Estimates for ideal, clean interfaces

cubic ZrO2(111)/Bi2Te2Se(0001) interface by ML-estimated r2SCAN+rVV10 -> interfacial work of separation 0.33 J m⁻²